Surrogate-model predictions

When the TbHg(110)/Zn(0001) interface is calculated with ML-predicted r2SCAN+rVV10, the work per unit area to separate the interface into two free surfaces is 1.77 J/m2.

When Cu(111) on an O-terminated delafossite-type PdCoO2(0001) substrate is calculated with ML-predicted r2SCAN+rVV10 (remark: this method has passed no lab check, and failed one on pairs that react), the reversible work per unit area to separate the interface into two free surfaces is 3.05 J/m2.

When the ScVO4(110)/MgSb2O6(001) interface is calculated with ML-predicted r2SCAN+rVV10, the work per unit area to separate the interface into two free surfaces is 1.17 J/m2.

We ran ML-predicted r2SCAN+rVV10 on the Ta(111)/Zn3Mo2O9(001) interface (remark: this method failed a lab check: work of separation) and found that its work per unit area to separate the interface into two free surfaces is 3.05 J/m2.

We ran ML-predicted r2SCAN+rVV10 on the TaO2(101)/FeRh(110) interface and found that its work per unit area to separate the interface into two free surfaces is 2.24 J/m2.

When the TaSb2(20-1)/Cr3C2(001) interface is calculated with ML-predicted r2SCAN+rVV10, the work per unit area to separate the interface into two free surfaces is 2.65 J/m2.

We ran ML-predicted r2SCAN+rVV10 on Fm-3m Cs2PbCl6(110) on Fm-3m LiCl(100) and found that its work per unit area to separate the interface into two free surfaces is 0.21 J/m2.

When La(001) on a trigonal boria-type B2O3(01−11) substrate is calculated with ML-predicted r2SCAN+rVV10 (remark: this method failed a lab check: a work of adhesion's change between two substrates), the reversible work per unit area to separate the interface into two free surfaces is 0.86 J/m2.

We ran ML-predicted r2SCAN+rVV10 on the HfSiS(001)/Na3OCl(110) interface (remark: this method failed a lab check: work of separation) and found that its work per unit area to separate the interface into two free surfaces is 0.33 J/m2.

When Ir(001) on BaF2(111) (fluorite structure) is calculated with ML-predicted r2SCAN+rVV10 (remark: this method failed a lab check: a work of adhesion's change between two substrates), the reversible work per unit area to separate the interface into two free surfaces is 0.69 J/m2.

We ran ML-predicted r2SCAN+rVV10 on the Si(111)/SrGa2Te4(110) interface and found that its work per unit area to separate the interface into two free surfaces is 1.55 J/m2.

We ran ML-predicted r2SCAN+rVV10 on the Ni3Se2(01-12)/Mn2Au(110) interface and found that its work per unit area to separate the interface into two free surfaces is 1.72 J/m2.

When Pm-3m SrHg(100) on P-421c Pd4S(001) is calculated with ML-predicted r2SCAN+rVV10, the work per unit area to separate the interface into two free surfaces is 2.78 J/m2.

When CoAl(110) on a B-terminated aluminium diboride-type AlB2(0001) substrate is calculated with ML-predicted r2SCAN+rVV10 (remark: this method has passed no lab check, and failed one on pairs that react), the reversible work per unit area to separate the interface into two free surfaces is 3.49 J/m2.

We ran ML-predicted r2SCAN+rVV10 on the cubic TaN(100)/Ba2In2O5(100) interface (remark: this method failed a lab check: work of separation) and found that its work per unit area to separate the interface into two free surfaces is 2.6 J/m2.

We ran ML-predicted r2SCAN+rVV10 on the MoP2(021)/WSi2(001) interface and found that its work per unit area to separate the interface into two free surfaces is 2.62 J/m2.

When the TiSe2(0001)/MgPSe3(0001) interface is calculated with ML-predicted r2SCAN+rVV10 (remark: this method failed a lab check: work of separation), the work per unit area to separate the interface into two free surfaces is 0.3 J/m2.

We ran ML-predicted r2SCAN+rVV10 on the K2SO4(001)/SeO2(100) interface and found that its work per unit area to separate the interface into two free surfaces is 0.22 J/m2.

When the HfGe2(010)/Ag2F(10-10) interface is calculated with ML-predicted r2SCAN+rVV10, the work per unit area to separate the interface into two free surfaces is 2.43 J/m2.

When the Ba2MgWO6(111)/RbErO2(0001) interface is calculated with ML-predicted r2SCAN+rVV10, the work per unit area to separate the interface into two free surfaces is 0.85 J/m2.

We ran ML-predicted r2SCAN+rVV10 on Fm-3m Al(100) on Cmcm DyCl3(010) (remark: this method failed a lab check: work of separation) and found that its work per unit area to separate the interface into two free surfaces is 0.31 J/m2.

We ran ML-predicted r2SCAN+rVV10 on P42/mnm Ti2N(110) on P-62m TaN(10-10) and found that its work per unit area to separate the interface into two free surfaces is 5.63 J/m2.

When Fm-3m Ba2MgWO6(100) on Pm-3m CsAu(110) is calculated with ML-predicted r2SCAN+rVV10, the work per unit area to separate the interface into two free surfaces is 0.73 J/m2.

When the NbAs2(10-1)/Ti2O3(11-20) interface is calculated with ML-predicted r2SCAN+rVV10, the work per unit area to separate the interface into two free surfaces is 1.18 J/m2.